Machine-learning estimates, not calculations

P-6m2 MoP(0001) on Fm-3m Rb2O(111) by surrogate r²SCAN+rVV10 (remark: this method failed a lab check: work of separation) → work of separation W_sep 0.9 J/m^2
film of NbRh3 (100) [Pm-3m] on VIr3 (111) [Pm-3m] by surrogate r²SCAN+rVV10 → work of separation W_sep 5.4 J/m^2
I41/amd Mo2N(001) on P63/mmc InGaO3(11-20) by surrogate r²SCAN+rVV10 (remark: this method failed a lab check: work of separation) → work of separation W_sep 2.3 J/m^2
Sr (001)/Re-ended ReB2 (0001) stack by surrogate r²SCAN+rVV10 (remark: this method has passed no lab check, and failed one on pairs that react) → work of separation W_sep 1.9 J/m^2
film of KZnF3 (110) [Pm-3m] on CuGaSe2 (110) [I-42d] by surrogate r²SCAN+rVV10 → work of separation W_sep 0.6 J/m^2
film of Ag3Sn (100) [Pmmn] on LuRh2 (111) [Fd-3m] by surrogate r²SCAN+rVV10 → work of separation W_sep 3 J/m^2
Pmmn Ag3Sn(001) on Im-3m W(111) by surrogate r²SCAN+rVV10 → work of separation W_sep 3.1 J/m^2
R-3m Bi3Se4(0001) on P63/mmc BaAgP(0001) by surrogate r²SCAN+rVV10 (remark: this method failed a lab check: work of separation) → work of separation W_sep 0.7 J/m^2
film of NaLuS2 (10-14) [R-3m] on BeTe (110) [F-43m] by surrogate r²SCAN+rVV10 → work of separation W_sep 0.5 J/m^2
film of SrCaSi (101) [Pnma] on Li3PO4 (100) [Pnma] by surrogate r²SCAN+rVV10 → work of separation W_sep 0.8 J/m^2
film of NiSb (10-11) [P63/mmc] on Ba2NF (10-14) [R-3m] by surrogate r²SCAN+rVV10 (remark: this method failed a lab check: work of separation) → work of separation W_sep 1.6 J/m^2
film of Pd (110) [Fm-3m] on CsPbBr3 (010) [Pnma] by surrogate r²SCAN+rVV10 (remark: this method failed a lab check: work of separation) → work of separation W_sep 1.4 J/m^2